ML estimates for real and hypothetical materials (not calculations).

At the ML-r2SCAN meta-GGA level, Ag5Au4Ga2 (P2/m, monoclinic) shows a bandgap calculated with spin–orbit coupling (SOC) of 0.0 eV.
According to ML-r2SCAN meta-GGA, Ca3Au7Si4 (Imm2, orthorhombic) has a bandgap calculated with spin–orbit coupling (SOC) of 0.0 eV.
According to ML-B3LYP, YBiO3 (R3c, rhombohedral) has a bandgap calculated with spin–orbit coupling (SOC) of 4.3 eV.
At the ML-r2SCAN meta-GGA level, Tm3HfIn6Cu3W7 (C2, monoclinic) (remark: 4f levels left out) shows a bandgap calculated with spin–orbit coupling (SOC) of 0.0 eV.